formula & method & remark & result \\
\hline
PbSn$_{0.5}$Hf$_{0.5}$O$_3$/BaTiO$_3$ on PbTiO$_3$(001) & an ML model of a dielectric-dependent hybrid+SOC & this method failed a lab check & valence-band edge of PbHf$_{0.5}$Sn$_{0.5}$O$_3$ above that of BaTiO$_3$ 0.42 eV \\
β-In0.25Ga1.75O3/β-Al0.75Ga1.25O3 on β-AlGaO3(001) & an ML model of a dielectric-dependent hybrid+SOC & this method failed a lab check & valence-band edge of β-In$_{0.25}$Ga$_{1.75}$O$_3$ above that of β-Al$_{0.75}$Ga$_{1.25}$O$_3$ 0.13 eV \\